(010) HgMg$_{2}$Te$_{3}$ surface (Cc) by ML-r2SCAN → specific surface energy 0.29 J m⁻²
monolayer HfSe2 on NiSi2(110) by ML-r²SCAN+rVV10 → unrelaxed W$_{sep}$ 0.36 J m⁻²